crystal, functional, remark, separation work [J/m²]
Al3Sc(111)/RuB2(110) interface, ML-r2SCAN+rVV10, this method failed a lab check, 3.2
TiAl(101)/Li3PO4(110) interface, ML-r2SCAN+rVV10, this method failed a lab check, 0.6